Neural-network predictions for real and hypothetical materials (not simulated directly):

With ML-r²SCAN, we obtain for Sn12Ag2Zn16Y3Sr2 (space group C2/m) a hyperbolic bandwidth of 0.000 eV.
With ML-r²SCAN, we obtain for PtYSr (space group P4/mmm) a hyperbolic bandwidth of 0.000 eV.
With ML-r²SCAN, we obtain for Al3Zn2Pd7 (space group P2/m) a hyperbolic bandwidth of 0.000 eV.
With ML-r²SCAN, we obtain for Ni9GaGe2 (space group P4/mmm) a hyperbolic bandwidth of 0.000 eV.
Calculations on Sc2MgS3 (space group R3) with ML-r²SCAN yield a hyperbolic bandwidth of 0.175 eV.
With ML-r²SCAN, we obtain for Ga2NiY6 (space group P-62m) a hyperbolic bandwidth of 0.000 eV.
Calculations on Ga9Co2Sr (space group P6/mmm) with ML-r²SCAN yield a hyperbolic bandwidth of 0.001 eV.
With ML-r²SCAN, we obtain for InPdZr2 (space group P4/mmm) a hyperbolic bandwidth of 0.000 eV.
Calculations on TbNd2Ni7B2 (space group Cmmm) with ML-r²SCAN yield a hyperbolic bandwidth of 0.000 eV.
With ML-r2SCAN+rVV10, we obtain for Th3BiSb2 (space group Immm) a hyperbolic bandwidth of 0.000 eV.
With ML-r²SCAN, we obtain for MgCa4 (space group P-421c) a hyperbolic bandwidth of 0.000 eV.
Calculations on Be12Ga (space group P-3m1) with ML-r²SCAN yield a hyperbolic bandwidth of 0.001 eV.
With ML-r²SCAN, we obtain for Zn2Fe7Mg2 (space group Imm2) a hyperbolic bandwidth of 0.000 eV.
With ML-r²SCAN, we obtain for SnSc4S2Se (space group P2/m) a hyperbolic bandwidth of 0.000 eV.
Calculations on VNb4Ta12Ge4P3N8 (space group Amm2) with ML-r²SCAN yield a hyperbolic bandwidth of 0.000 eV.
With ML-r²SCAN, we obtain for Sc4CS3 (space group Pnnm) a hyperbolic bandwidth of 0.000 eV.
Calculations on LaIrIn2 (space group Pbcm) with ML-r²SCAN yield a hyperbolic bandwidth of 0.000 eV.
With ML-r²SCAN, we obtain for Ti7Sc3Mg3N9 (space group P63/mmc) a hyperbolic bandwidth of 0.000 eV.
Calculations on Au5PtNi3Mg3 (space group P6422) with ML-r²SCAN yield a hyperbolic bandwidth of 0.000 eV.
With ML-r²SCAN, we obtain for Ni3TiHf2 (space group Pmmn) a hyperbolic bandwidth of 0.000 eV.
With ML-r²SCAN, we obtain for In4RhLa (space group Cmcm) a hyperbolic bandwidth of 0.000 eV.
Calculations on MoZrCa2N4 (space group P2/m) with ML-r²SCAN yield a hyperbolic bandwidth of 0.279 eV.
Calculations on Pt8RuPdSc6 (space group Amm2) with ML-r²SCAN yield a hyperbolic bandwidth of 0.000 eV.
With ML-r²SCAN, we obtain for InMn2Y2La2B6 (space group R-3m) a hyperbolic bandwidth of 0.000 eV.